Surrogate-model predictions

Task: estimate the ML-r²SCAN result for vacancy-assisted diffusion of substitutional Fe on Ti sites in rutile titania (space group #136) (triply negative).
Answer: migration barrier 1.91 eV